Surrogate-model predictions

Task: estimate the ML-predicted HSE06 result for an In-for-Sn substitution neighboring an In-for-Sn substitution in α-SnO (remark: shallow levels aren't counted).
Answer: transition level ε(1-/2-) measured from the VBM 0.27 eV

Task: estimate the estimated HSE06 result for a Mg-for-Zr substitution neighboring a W-for-Zr substitution in monoclinic ZrO2 (remark: shallow levels aren't counted).
Answer: acceptor ionization energy (0/1-) 3.4 eV

Q: What does ML-estimated r2SCAN give for Fe interstitial migration in 3C-SiC in F-43m, #216 (singly positive)?
A: The migration barrier is 2.5 eV.

Task: estimate the ML-predicted HSE06 result for a vacant N site neighboring the Be interstitial in wurtzite GaN in P63mc, #186.
Answer: binding energy Eb (energy released on pairing) for Va_N^{1+} + Be_i^{2+} ⇌ (Va_N-Be_i)^{3+} -0.49 eV

Task: estimate the surrogate r2SCAN result for vacancy-mediated C diffusion on the O sublattice in wurtzite BeO in P63mc, #186 (net charge 0).
Answer: migration barrier 3.03 eV

Q: What does ML-estimated HSE06 give for Sc on Cu's site next to interstitial vanadium (V, which isn't a vacancy) in Cu2O in Pn-3m?
A: The binding energy Eb (energy released on pairing) for Sc_Cu^{1+} + vanadium_i^{1+} ⇌ (Sc_Cu-vanadium_i)^{2+} is 0.09 eV.

Q: What does estimated HSE06 give for a Sb-for-Hf substitution neighboring a Si-for-Zr substitution in HfZrO4 in Pc, #7 (ordered alloy) (remark: shallow levels aren't counted)?
A: The transition level ε(2+/1+) measured from the VBM is 0.77 eV.

Q: What does surrogate HSE06 give for a Mo-for-La substitution neighboring a Si-for-O substitution in A-La2O3?
A: The binding energy Eb (energy released on pairing) for neutral pair from neutral constituents is 2.47 eV.

Task: estimate the ML-estimated r2SCAN result for vacancy-mediated Au diffusion on the Si sublattice in C54 TiSi2 in Fddd, #70.
Answer: migration barrier 1.32 eV

Q: What does estimated HSE06 give for Al on Ga's site next to interstitial H in zinc-blende GaAs in F-43m?
A: The binding energy Eb (energy released on pairing) for neutral pair from neutral constituents is 0.08 eV.

Q: What does estimated HSE06 give for a B-for-Ca substitution neighboring a Li-for-Ca substitution in alpha-CaF2?
A: The binding energy Eb (energy released on pairing) for B_Ca^{1-} + Li_Ca^{1-} ⇌ (B_Ca-Li_Ca)^{2-} is 0.05 eV.

Q: What does ML-estimated HSE06 give for Lu on Hf's site next to interstitial Mn in HfO2 in Pca21?
A: The binding energy Eb (energy released on pairing) for Lu_Hf^{1-} + Mn_i^{1+} ⇌ (Lu_Hf-Mn_i)^{0} is 0.37 eV.

Q: What does ML-predicted HSE06 give for an Al-for-Ga substitution neighboring a C-for-Ga substitution in beta-Ga2O3 in C2/m, #12?
A: The binding energy Eb (energy released on pairing) for Al_Ga^{0} + C_Ga^{2+} ⇌ (Al_Ga-C_Ga)^{2+} is 0.06 eV.

Q: What does ML-HSE06 give for a Hf-for-Sn substitution neighboring a Mo-for-Sn substitution in rutile SnO2 in P42/mnm, #136 (remark: shallow levels aren't counted)?
A: The donor ionization energy (1+/0) is 0.15 eV.

Q: What does ML-predicted HSE06 give for a C-for-O substitution neighboring a Nb-for-In substitution in c-In2O3 (remark: shallow levels aren't counted)?
A: The transition level ε(2+/0) measured down from the CBM is 0.24 eV.

Q: What does ML-predicted HSE06 give for a F-for-N substitution neighboring a Re-for-B substitution in cubic BN?
A: The binding energy Eb (energy released on pairing) for F_N^{1+} + Re_B^{0} ⇌ (F_N-Re_B)^{1+} is 2.48 eV.